Approximate values from a learned model for known or invented materials (not calculations).

## Ti10Sb7 in P-31m
ML-r2SCAN results
shear modulus: 51 GPa

## BiO2 in P-1, (1 0 0) surface
ML-r2SCAN+rVV10 results
ionization potential: 5.64 eV